These calculated values have been blurred a little, so none is exact

formula  space group  system  method  result
monoclinic HfO2  P21/c  Mg on Hf's site next to N on O's site  approximate HSE06  transition level (0/-3) above Ev 2.06 eV
cubic Y2O3  Ia-3  N on O's site next to a vacancy of O  approximate HSE06  donor level (+1/0) above Ev 3.15 eV
TiO2  #136  He_i migration, rutile, neutral charge state  approximate HSE06  ΔEm ([0 0 1] direction) 0.49 eV
ZrSiO4  #141  As_i migration, zircon-type, 1- charge state  approximate r2SCAN  ΔEm ([0 0 1] direction) 0.5 eV